Estimates, from a fitted model

Columns: ML-estimated lattice constant c [nm]; ML-estimated formation enthalpy [eV/atom]; ML-estimated thermal conductivity [W/(m K)]
Fe₁.₂₃Sb₀.₇₇O₄ (space group P4₂/mnm) | 0.677, -1.66, 17.1
FeMnBaAsO₆ (space group R3̄c) | 1.570, -2.14, 2.53
Sc₀.₀₄CuBiS₀.₉₆O (space group P4/nmm) | 0.914, -0.80, 0.90
Te₁.₇₃PdSe₀.₂₇ (space group P3̄m1) | 0.843, -0.31, 16.1
Sr₂CuTe₀.₁₆W₀.₈₄O₆ (space group I4/m) | 0.827, -2.47, 2.49
Ni₀.₂₅TiS₁.₆Se₀.₄ (space group P3̄m1) | 1.009, -1.34, 1.63
MnRh₀.₇₅Pd₀.₂₅Ge (space group P4/nmm) | 0.4659, -0.46, 6.5
VC₅H₆O₄ (space group R3̄) | 1.115, -0.64, 2.14